ML-r²SCAN+rVV10 predicts that Li2ZrCd2 (1 0 0) (space group Fmm2) has a surface formation energy of 1.07 J/m^2.

an ML model of the study of a defect (r²SCAN, against HSE06's band edges) gives an interstitial B atom in Hf2OP2 (space group P1) (remark: further charges may be stable) an E_form (mid-gap Fermi level, growth conditions favoring the defect) of 2.25 eV.

ML-DFT (r2SCAN) gives NaRa2NpO6 (space group Fm-3m) (300 K) a κ_lat without phonon-isotope scattering of 2.67 W/(m·K).

ML-r²SCAN+rVV10 with HSE06 band edges predicts that the Pb(001)/BaO(001) (rock salt type) interface has an electron Schottky barrier of 1.45 eV.